These calculated values have been blurred a little, so none is exact

polar orthorhombic hafnium dioxide (Pca2$_{1}$, #29), Al–Zr complex (Al$_{\mathrm{Hf}}$–Zr$_{\mathrm{Hf}}$) by approximate DFT-HSE06 → transition level above valence band (+1/0) 0.8 eV